Neural-network predictions for possibly hypothetical materials.

Crystal; Space group; Theory; Result
Sr2P2TeS9; #2; ML-r²SCAN; mean linear thermal expansion at 300 K 20 ppm/K
La5Zr3N8; R-3m; ML-r²SCAN; mean linear thermal expansion at 300 K 9 ppm/K
V2NAs2; P-3m1; ML-r²SCAN+rVV10; mean linear thermal expansion at 300 K 11 ppm/K
KB4CN3; #187; ML-r²SCAN; mean linear thermal expansion at 300 K 6 ppm/K
In10GaSn4; #87; ML-r²SCAN, quasi-harmonic to first order; mean linear thermal expansion at 300 K by r2SCAN 19 10⁻⁶/K
La3Sn6P9Ru8; #123; ML-r²SCAN, quasi-harmonic to first order; mean linear thermal expansion at 300 K by r2SCAN 9 10⁻⁶/K
TiNiGe; #216; ML-r²SCAN, quasi-harmonic to first order; mean linear thermal expansion at 300 K by r2SCAN 8 10⁻⁶/K
Y4Ir3Ge; #25; ML-r²SCAN, quasi-harmonic to first order; mean linear thermal expansion at 300 K by r2SCAN 10 10⁻⁶/K